{"formula": "SiO2–Zn3Mo interface", "xc": "ML-r2SCAN", "remark": "a learned potential made the glass", "unrelaxed work of separation [J/m²]": 0.2}
{"formula": "HfO2–AgIr interface", "xc": "ML-r2SCAN", "remark": "a learned potential made the glass", "unrelaxed work of separation [J/m²]": 0.7}
{"formula": "SiO2–W3Tc interface", "xc": "ML-r2SCAN", "remark": "a learned potential made the glass", "unrelaxed work of separation [J/m²]": 1.8}
{"formula": "crystalline Sc3Zr on amorphous ZrO2 with 7 O/nm² between them", "xc": "ML-r2SCAN", "remark": "a learned potential made the glass", "unrelaxed work of separation [J/m²]": 3.8}